Machine-learning estimates, not calculations

ML-estimated HSE06 gives an extra, interstitial F atom beside a Cu atom at an interstitial site in beta-Ga2O3 [C2/m] (remark: shallow levels aren't counted) a +2/+1 level relative to the VBM of 0.56 eV. surrogate HSE06 predicts that the N_i defect and an empty O lattice site on neighbouring sites in polar orthorhombic HfO2 (remark: shallow levels aren't counted) has a ε(+3/+1) above the valence band maximum of 1.88 eV. surrogate HSE06 gives the S_N substitutional defect and Hf substituting for Si on neighbouring sites in beta-Si3N4 (remark: shallow levels aren't counted) a (-2/-3) level measured from the valence band maximum of 5.37 eV. surrogate HSE06 predicts that Re on Al's site next to Zr on Al's site in wurtzite AlN (remark: shallow levels aren't counted) has a transition level above valence band (+3/+2) of 1.55 eV. estimated HSE06 predicts that the nearest-neighbour configuration of an interstitial Mn atom and interstitial C in alpha-Al2O3 [R-3c] (remark: shallow levels aren't counted) has a thermodynamic charge transition level (-2/-3) from the valence band of 7.77 eV. ML-HSE06 predicts that one W atom in place of a host Zr atom with B occupying one Zr site as its nearest neighbour in m-ZrO2 (remark: shallow levels aren't counted) has a position of the -2/-3 level above the VBM of 5.06 eV. ML-estimated HSE06 gives a Ni atom at an interstitial site beside a C interstitial in diamond cubic Si [Fd-3m] (remark: shallow levels aren't counted) an energy of the +1/0 transition above the valence band top of 0.18 eV.